Estimated by a model fitted to DFT

{"compound": "P63/mmc Be(10-11) on Fm-3m NaBr(110)", "method": "surrogate r2SCAN+rVV10", "remark": "this method failed a lab check: work of separation", "interface separation energy [J m⁻²]": 0.38}
{"compound": "YGe3 (001) covered by copper (110)", "method": "surrogate r2SCAN+rVV10", "interface separation energy [J m⁻²]": 2.47}
{"compound": "Imma BaAg2(011) on P42/mnm SnO2(101)", "method": "surrogate r2SCAN+rVV10", "remark": "this method failed a lab check: work of separation", "interface separation energy [J m⁻²]": 1.89}
{"compound": "indium monoselenide (0001) (P-6m2) covered by niobium-germanium (111)", "method": "surrogate r2SCAN+rVV10", "remark": "this method failed a lab check: work of separation", "interface separation energy [J m⁻²]": 2.01}
{"compound": "zirconium tritelluride (001) covered by niobium triselenide (001)", "method": "surrogate r2SCAN+rVV10", "interface separation energy [J m⁻²]": 0.32}
{"compound": "zirconium monotelluride (10-11) covered by YAg (110)", "method": "surrogate r2SCAN+rVV10", "interface separation energy [J m⁻²]": 2.24}
{"compound": "nickel(II) sulfide (02-21) covered by Ta3B2 (111)", "method": "surrogate r2SCAN+rVV10", "interface separation energy [J m⁻²]": 3.82}
{"compound": "P21/m MoTe2(001) on Fm-3m LaSe(100)", "method": "surrogate r2SCAN+rVV10", "interface separation energy [J m⁻²]": 1.11}
{"compound": "Bi2TeO6 (010) covered by dimolybdenum boride (001)", "method": "surrogate r2SCAN+rVV10", "remark": "this method failed a lab check: work of separation", "interface separation energy [J m⁻²]": 3.81}
{"compound": "Cmcm SrSn(010) on Pnma Nb2C(100)", "method": "surrogate r2SCAN+rVV10", "interface separation energy [J m⁻²]": 2.07}
{"compound": "InGaAs2 (100) [zincblende (110)] covered by ruthenium diselenide (100)", "method": "surrogate r2SCAN+rVV10", "interface separation energy [J m⁻²]": 1.07}
{"compound": "CaMgC2O6 (21-34) covered by dinickel silicide (001)", "method": "surrogate r2SCAN+rVV10", "remark": "this method failed a lab check: work of separation", "interface separation energy [J m⁻²]": 0.73}
{"compound": "calcium tungstate (001) covered by magnesium telluride (10-10)", "method": "surrogate r2SCAN+rVV10", "interface separation energy [J m⁻²]": 0.45}
{"compound": "zinc diphosphide (001) covered by silver hexafluorotantalate (001)", "method": "surrogate r2SCAN+rVV10", "interface separation energy [J m⁻²]": 0.8}
{"compound": "FeNi (100) covered by copper (111)", "method": "surrogate r2SCAN+rVV10", "interface separation energy [J m⁻²]": 3.67}
{"compound": "lutetium (10-11) covered by TaRu (101)", "method": "surrogate r2SCAN+rVV10", "interface separation energy [J m⁻²]": 3.66}